ML estimates for known or invented materials

[ML-r2SCAN+U and HSE06] Y2Cr9CuBi6S2O32 in P1: total (electronic + ionic) dielectric constant = 22.9